PbF2(111)–Ga(010) interface / ML-r²SCAN+rVV10 with HSE06 band edges / n-type SBH 2.12 eV
BeAl2O4(100)–Ba(110) interface / ML-r²SCAN+rVV10 with HSE06 band edges / n-type SBH 3.56 eV
W(110) on Ta3N5(110) (pseudobrookite structure) / ML-r²SCAN+rVV10 with HSE06 band edges / n-type SBH 0.35 eV
ThO2(111)–Pt(001) interface / ML-r²SCAN+rVV10 with HSE06 band edges / n-type SBH 3.25 eV
CaWO4(001)–Ag(001) interface / ML-r²SCAN+rVV10 with HSE06 band edges / n-type SBH 0.98 eV
LaScO3(010)–CuPd(110) interface / ML-r²SCAN+rVV10 with HSE06 band edges / n-type SBH 3.62 eV
ZnO(11−20)–Na(110) interface / ML-r²SCAN+rVV10 with HSE06 band edges / n-type SBH -0.41 eV
Pb(111) on KCl(001) (rock salt structure) / ML-r²SCAN+rVV10 with HSE06 band edges / n-type SBH 2.89 eV
Co(0001) on MgO(110) (rock salt structure) / ML-r²SCAN+rVV10 with HSE06 band edges / n-type SBH 3.01 eV
W(110) on LiF(001) (rock salt structure) / ML-r²SCAN+rVV10 with HSE06 band edges / n-type SBH 5.97 eV
BaO-terminated BaZrO3(001)–K(110) interface / ML-r²SCAN+rVV10 with HSE06 band edges / n-type SBH 0.77 eV
Li2SiO3(100)–Nb(110) interface / ML-r²SCAN+rVV10 with HSE06 band edges / n-type SBH 2.08 eV
rutile-structured GeO2(110)–In(101) interface / ML-r²SCAN+rVV10 with HSE06 band edges / n-type SBH 0.42 eV
Re(0001) on Nb2O5(110) (B-type pentoxide structure) / ML-r²SCAN+rVV10 with HSE06 band edges / n-type SBH 0.82 eV
Zr-terminated SrZrO3(101)–Cu(001) interface / ML-r²SCAN+rVV10 with HSE06 band edges / n-type SBH 1.90 eV
ZnAl2O4(001)–Tl(0001) interface / ML-r²SCAN+rVV10 with HSE06 band edges / n-type SBH 2.06 eV
α-cristobalite-structured SiO2(101)–V(110) interface / ML-r²SCAN+rVV10 with HSE06 band edges / n-type SBH 3.17 eV
SrO-terminated SrTiO3(001)–Ru(0001) interface / ML-r²SCAN+rVV10 with HSE06 band edges / n-type SBH 1.31 eV
SnO2(101)–Au(111) interface / ML-r²SCAN+rVV10 with HSE06 band edges / n-type SBH 0.12 eV
Li(110) on Li2CO3(001) (zabuyelite structure) / ML-r²SCAN+rVV10 with HSE06 band edges / n-type SBH 1.57 eV
YTaO4(010)–Ag(111) interface / ML-r²SCAN+rVV10 with HSE06 band edges / n-type SBH 1.19 eV
Al3Sc(111) on AlN(11−20) (wurtzite structure) / ML-r²SCAN+rVV10 with HSE06 band edges / n-type SBH 2.47 eV
Nb2O5(100)–Tl(0001) interface / ML-r²SCAN+rVV10 with HSE06 band edges / n-type SBH 0.30 eV
BiOCl(001)–V(110) interface / ML-r²SCAN+rVV10 with HSE06 band edges / n-type SBH 0.04 eV